At the ML-DFT-HSE06 level, Mn4Fe4F25 (space group P1) shows a high-frequency relative permittivity of 2.66. According to ML-DFT-HSE06, AgCaF5 (space group C2/c) has a high-frequency relative permittivity of 2.84.